Properties predicted by machine learning for materials that may not exist (not first-principles results):

When Sr16In8Cu21Ge32Bi3 [P-4m2] is calculated with ML-r²SCAN, the atomisation energy per atom including spin-orbit effects is 3.5 eV per atom. We ran ML-r2SCAN+rVV10 on K2CaI4 [Pbam] and found that its atomisation energy per atom including spin-orbit effects is 3.0 eV per atom. When Bi6ZnAs2O14F2 [C2/c] is calculated with ML-r²SCAN, the atomisation energy per atom including spin-orbit effects is 3.8 eV per atom. We ran ML-r²SCAN on Sc2RhPt5 [Cm] and found that its atomisation energy per atom including spin-orbit effects is 5.8 eV per atom.